Surrogate-model predictions

When Cl replacing an O atom next to substitutional Ta on the In sublattice in bixbyite In2O3 is calculated with ML-estimated HSE06, the complex binding energy with E_F at the conduction band's bottom is -0.98 eV.

When a complex of substitutional Hf on the Sn sublattice and a Re_Sn substitution in rutile SnO2 is calculated with estimated HSE06, the neutral complex dissociation energy is 0.22 eV.

When the first-neighbour pair formed by one Al atom in an interstitial position and one C atom in place of a host Al atom in rhombohedral LaAlO3 is calculated with estimated HSE06, the E_B (neutral) is 4.94 eV.

When Si at a site normally held by Mo immediately neighbouring the Nb-on-Mo substitution in 2H-MoS2 in P63/mmc is calculated with surrogate HSE06, the pair binding energy for a Fermi level at the conduction band's bottom is -0.86 eV.

We ran ML-estimated HSE06 on the Ca_Hf-Ca_Hf complex in monoclinic HfO2 and found that its defect-pair binding energy for Ca_Hf(-2) + Ca_Hf(-2) → Ca_Hf–Ca_Hf(-4) is -0.78 eV.

We ran ML-predicted HSE06 on a complex of phosphorus substituting for silicon and a Zr_Si substitution in β-Si3N4 and found that its reaction energy gain for P_Si(-1) + Zr_Si(-1) → P_Si–Zr_Si(-2) is 0.77 eV.

We ran ML-predicted HSE06 on the Te_As substitutional defect adjacent to Si at a site normally held by As in zinc-blende GaAs in F-43m and found that its complex binding energy with E_F at the conduction band's bottom is 0.28 eV.

We ran estimated HSE06 on one Nb atom in place of a host Ti atom next to one P atom in place of a host O atom in tetragonal SrTiO3 and found that its equilibrium binding energy at the host's own trapped hole's level is -0.1 eV.